Estimates for ideal, clean interfaces

1. orthorhombic Sr2PdO3(001) with a tetragonal Ir3Si(101) overlayer: surrogate r²SCAN+rVV10 (remark: this method failed a lab check: work of separation) ideal work of separation 0.94 J m-2
2. tetragonal BaNb7O9(001) with a tetragonal MnPt(001) overlayer: surrogate r²SCAN+rVV10 ideal work of separation 2.32 J m-2
3. Fm-3m ScSe(100) on R-3m KNdS2(10-14): surrogate r²SCAN+rVV10 (remark: this method failed a lab check: work of separation) ideal work of separation 0.52 J m-2
4. tetragonal IrO2(101) with an orthorhombic Pd3S(111) overlayer: surrogate r²SCAN+rVV10 ideal work of separation 2.13 J m-2
5. hexagonal ScB2(10-11) with a cubic Li(111) overlayer: surrogate r²SCAN+rVV10 ideal work of separation 2.04 J m-2
6. cubic SrS(100) with a cubic YPd3(111) overlayer: surrogate r²SCAN+rVV10 (remark: this method failed a lab check: work of separation) ideal work of separation 1.13 J m-2
7. triclinic HfZrO4(001) [baddeleyite (001)] with a tetragonal CoPt(001) overlayer: surrogate r²SCAN+rVV10 (remark: this method failed a lab check: work of separation) ideal work of separation 2.07 J m-2
8. Ca(111) bonded to tungsten carbide-type TaN(10−10): surrogate r²SCAN+rVV10 (remark: this method has passed no lab check, and failed one on pairs that react) ideal work of separation 2.25 J m-2
9. hexagonal SrTa4O11(10-12) with a hexagonal Mg(0001) overlayer: surrogate r²SCAN+rVV10 (remark: this method failed a lab check: work of separation) ideal work of separation 1.41 J m-2
10. P42/mmc PtS(101) on P42/mnm MgF2(100): surrogate r²SCAN+rVV10 ideal work of separation 0.48 J m-2
11. cubic SrMg(100) with a cubic YbIn(110) overlayer: surrogate r²SCAN+rVV10 ideal work of separation 1.53 J m-2
12. rhombohedral RbLaO2(10-14) with a hexagonal Cd(0001) overlayer: surrogate r²SCAN+rVV10 (remark: this method failed a lab check: work of separation) ideal work of separation 0.59 J m-2
13. Pm-3m Ni3Si(110) on I4/mmm Sr2TiO4(110): surrogate r²SCAN+rVV10 (remark: this method failed a lab check: work of separation) ideal work of separation 1.45 J m-2
14. Pm-3n Mo3Ge(110) on Im-3m Na(100): surrogate r²SCAN+rVV10 ideal work of separation 1.58 J m-2
15. tetragonal SrZnF4(001) with a trigonal SrSb2O6(10-12) overlayer: surrogate r²SCAN+rVV10 ideal work of separation 1.22 J m-2
16. Zr(0001) bonded to Li2SiO3(100): surrogate r²SCAN+rVV10 (remark: this method failed a lab check: a work of adhesion's change between two substrates) ideal work of separation 1.05 J m-2